Estimates, from a fitted model

Columns: ML-estimated lattice thermal conductivity [W/(m K)]; ML-estimated total thermal conductivity [W/(cm K)]; ML-estimated Debye temperature [K]; ML-estimated enthalpy of formation from the elements [eV/atom]; ML-estimated volume per atom [Å³]
F-43m ZrCo0.72Ir0.28Sb | 10.0, 0.107, 353, -0.86, 19.14
KCdAs | 1.80, 0.0252, 217, -0.50, 27.7
Pbam Al2Ba5Sb6 | 0.86, 0.0095, 191, -1.01, 36.4
P-3m1 Bi2Zn2Yb | 2.15, 0.0192, 164, -0.41, 27.3
VTaSe3 | 4.28, 0.0234, 238, -0.94, 19.64
SiAs3Ag5 | 0.432, 0.057, 191, -0.01, 18.81
AuBi2Nd | 1.61, 0.182, 157, -0.68, 26.3
Pnma BDyRh | 6.6, 0.148, 282, -0.71, 15.48
SrLiCeSb2 | 1.83, 0.0156, 220, -1.11, 30.2
PCrS3 | 4.85, 0.0428, 289, -0.59, 19.26
Nb0.81Sn0.03Bi0.97Rh | 2.91, 0.0274, 232, -0.27, 20.6
GaCu3Te2 | 2.20, 0.093, 212, -0.23, 20.8
P-3m1 EuMg2Bi1.92P0.08 | 3.46, 0.0350, 199, -0.71, 30.8
B4Se3 | 26.2, 0.186, 431, -0.24, 15.41
Pnma Ag2BaTe2 | 0.425, 0.00420, 150, -0.89, 29.7
MnGe2Se | 2.83, 0.0405, 251, -0.33, 21.2
CeSb12Pd4 | 1.52, 0.052, 216, -0.43, 24.5
InHfCe3TbSb6 | 1.43, 0.0194, 210, -1.02, 27.8
In2Ba5Sb6 | 0.72, 0.0084, 177, -0.96, 36.9
EuCd1.96Zn0.04Sb2 | 1.25, 0.0187, 183, -0.58, 29.5
Ni2PCl2 | 6.5, 0.126, 257, -0.77, 17.49
ZnEu2As2 | 0.97, 0.0134, 248, -1.16, 25.8
TbSb2O | 2.75, 0.111, 218, -1.69, 22.8
CoSi0.94Ge0.06 | 7.5, 0.058, 607, -0.47, 11.17
Nd0.8075Tm0.0425Fe4Sb12 | 1.18, 0.0152, 301, -0.20, 22.3